formula  space group  theory  spin splitting ΔE$_{VB}$ [meV]
Cs$_2$TeO$_2$(P$_2$O$_7$)  Pmmn  ML-r2SCAN+SOC  0.00
Li$_2$AgBr$_2$Cl  Cmc2$_1$  ML-r2SCAN+SOC  5.01
C$_{12}$H$_8$Cl$_2$N$_4$Pt  C2/c  ML-r2SCAN+SOC  0.00
Ca$_3$In$_3$AgS$_8$  R-3m  ML-r2SCAN+SOC  0.00